Rough figures, taken from calculations and perturbed at random

Calculations on interstitial H next to interstitial H in zinc-blende SiGe (F-43m) (an ordered alloy) with approximate hybrid DFT (HSE06) yield a binding energy (positive if they attract) (H_i(-1) + H_i(+1) → H_i–H_i(0)) of 1.58 eV.

With approximate hybrid DFT (HSE06), we obtain for a silicon monovacancy neighboring aluminum incorporated on the silicon sublattice in zincblende silicon carbide (remark: Al_Si–v_Si(-1) can rearrange into a lower defect; Al_Si–v_Si can rearrange into a lower defect; v_Si can rearrange into a lower defect) a binding energy (positive if they attract) (Fermi level at mid-gap) of 0.23 eV.

With approximate hybrid DFT (HSE06), we obtain for an interstitial hydrogen atom neighboring an interstitial fluorine atom in diamond-cubic germanium a binding energy (positive if they attract) (F_i(-1) + H_i(+1) → F_i–H_i(0)) of 0.57 eV.

With approximate hybrid DFT (HSE06), we obtain for La on Zr's site next to Mg on Zr's site in monoclinic ZrO2 (P21/c) (remark: the host may rearrange around La_Zr–Mg_Zr(0)) a binding energy (positive if they attract) (between neutral defects) of 1.46 eV.